Q: What does ML-r²SCAN give for Pt2BiSr2 [I4mm]?
A: The plasmonic FOM (−Re ε/Im ε) at 633 nm is 0.04.

Q: What does ML-r²SCAN give for In2HgBa2O6 [I4/mmm]?
A: The upper limit of the phonon spectrum is 717 cm⁻¹.